A substitutional nitrogen impurity at the bismuth site in Sr₂Bi₂O₅ in P2₁/m was studied in ML-r2SCAN with HSE06 band edges (remark: further charges may be stable), where its (0/-1) CTL above the VBM equals 2.41 eV.